Surrogate-model predictions for materials that may not exist (not simulated directly).

| Formula | Space group | System | Functional | Remark | Result |
|---|---|---|---|---|---|
| P63/mmc V2AlC (0001) deposited on I4/m XeIF7 (001) | - | - | ML-r2SCAN+rVV10 with HSE06 band edges | this method failed a lab check | Schottky barrier height for electrons 1.62 eV |
| Ga2TiZr2 | P4/mbm | - | ML-r2SCAN | - | formation enthalpy -0.58 eV atom⁻¹ |
| KSiH3 | Pnma | - | ML-r2SCAN | without LO-TO splitting | highest Γ-point phonon frequency 2027 cm⁻¹ |
| Ti2BiLuO7 | Ima2 | (233) facet, from the bulk band edges | ML-HSE06 | - | valence band maximum below the vacuum level 7.29 eV |
| P21/m MoTe2 (001) deposited on R-3 ZnPtF6 (12-32) | - | - | ML-r2SCAN+rVV10 with HSE06 band edges | this method failed a lab check | Schottky barrier height for electrons 0.49 eV |
| Nb4Li3Na2P3O20 | P212121 | - | ML-r2SCAN | - | effective mass of holes 10.7 mₑ |
| RbSnP2S7 | C2 | (111) surface | ML-r2SCAN+rVV10 | - | specific surface energy 0.20 J m-2 |
| Ti2PbRb2O6 | Pnnm | at 300 K | ML-r2SCAN+U | - | isotopically pure lattice thermal conductivity 2.07 W/m-K |